Estimates, from a fitted model

Columns: ML-estimated bulk modulus [GPa]; ML-estimated enthalpy of formation [eV/atom]
Al0.9519Ga0.0501Fe0.003KO2: 78, -2.88
AlI (P4$_2$/ncm): 17.0, -0.49
In$_{0.0216}$Al$_{0.5174}$Ta$_3$Te$_4$: 52, -0.42
Cr$_{0.955}$Ni$_{0.045}$: 177, 0.08
W$_{0.02}$Zr$_{4.98}$N$_6$: 217, -1.81
CsPbI$_{2.97}$H$_{0.03}$ (Cmcm): 12.0, -1.06
AlFe2Mo: 191, -0.19
SmEu$_4$FeO$_9$: 144, -3.25
SrAsGa: 48.5, -0.81
EuGe$_2$Rh$_2$: 91, -0.88
CoF$_6$Sc: 14.7, -3.18
Ru(SO4)2: 28.5, -1.28
Bi$_2$O$_{0.03}$S$_{2.97}$: 37.5, -0.31
Fe3Si0.92S0.08: 165, -0.23
In$_{0.539}$Nb$_3$Te$_2$O$_2$: 100, -1.37
NiMoN$_2$: 247, -0.29
Ba$_{0.03}$Sr$_{0.97}$: 12.0, -0.01
La$_5$HoAl$_2$InRu$_3$: 66, -0.50
MnSi$_4$Ni$_3$: 177, -0.43
BiLaSe3: 53, -1.27
TaPRu: 251, -0.83
BaYbC$_4$N$_7$: 59, -0.59
Cr2CS4: 49.2, -0.53
Zn0.46Cd0.54S: 67, -0.88
Nb$_{0.63}$Hf$_{0.37}$: 137, -0.05
Mg$_{0.2}$Sc$_{0.8}$: 52, -0.11
Nb$_{0.73}$Mo$_{0.27}$: 194, -0.07
Zn$_4$Si$_2$S$_7$(SH)$_2$: 39.0, -0.81
LaSb$_3$: 51, -0.75
Na$_2$ZrCuAs$_2$H$_2$O$_8$: 52, -1.85
CaAl$_{3.2}$Ga$_{0.8}$O$_7$ (C2/c): 115, -3.28
Sm2ZrTaN5: 175, -1.70